Machine-learning estimates, not calculations

At the ML-estimated r2SCAN+rVV10 level, the LaZn (111) (Pm-3m)/gallium nitride (10-10) (P6_3mc) interface (remark: this method failed a lab check: work of separation) shows a work of separation (WoS) of 2.2 J/m2. According to ML-estimated r2SCAN+rVV10, the tin (100) (I4_1/amd)/AlWO4 (20-1) (C2/m) interface (remark: this method failed a lab check: work of separation) has a work of separation (WoS) of 0.7 J/m2. According to ML-estimated r2SCAN+rVV10, lanthanum (111)/ruthenium diboride (210) (remark: this method has passed no lab check, and failed one on pairs that react) has an interfacial cleavage energy of 3 J/m2. According to ML-estimated r2SCAN+rVV10, the dicobalt boride (101) (I4/mcm)/rhodium (110) (Fm-3m) interface has a work of separation (WoS) of 4.4 J/m2. According to ML-estimated r2SCAN+rVV10, the AuSn4 (110) (Ccce)/copper (100) (Fm-3m) interface has a work of separation (WoS) of 2.2 J/m2. According to ML-estimated r2SCAN+rVV10, the TaNi2 (001) (I4/mmm)/tantalum nitride (10-10) (P-62m) interface has a work of separation (WoS) of 3.9 J/m2. According to ML-estimated r2SCAN+rVV10, P63/mmc Hf(0001) on Pmc21 AlGaN2(010) [wurtzite (10-10)] (remark: this method failed a lab check: work of separation) has a work of separation (WoS) of 3.2 J/m2. At the ML-estimated r2SCAN+rVV10 level, the Ag2GeS3 (110) (Cmc2_1)/ThNiSn (110) (F-43m) interface shows a work of separation (WoS) of 2 J/m2. At the ML-estimated r2SCAN+rVV10 level, the terbium monotelluride (100) (Fm-3m)/Ba5Sb4 (100) (Cmce) interface (remark: this method failed a lab check: work of separation) shows a work of separation (WoS) of 0.8 J/m2. According to ML-estimated r2SCAN+rVV10, Ce(001) on HfSi(210) (FeB structure) (remark: this method has passed no lab check, and failed one on pairs that react) has an interfacial cleavage energy of 2.5 J/m2. At the ML-estimated r2SCAN+rVV10 level, C2/m Ni3Sn4(100) on P63/mmc Hf(0001) shows a work of separation (WoS) of 3.7 J/m2. At the ML-estimated r2SCAN+rVV10 level, Pm-3m FeNi3(111) on P-3m1 Er2O2Se(0001) (remark: this method failed a lab check: work of separation) shows a work of separation (WoS) of 1.6 J/m2.